## lanthanum hafnium tantalum oxide LaHfTaO6 (space group P2_1/m)
ML-r2SCAN+rVV10 results
stiffness coefficient c12: 107 GPa

## As15Ge2Y14Zr12 (space group P4/mbm)
ML-DFT (r2SCAN) results
stiffness coefficient c12: 69 GPa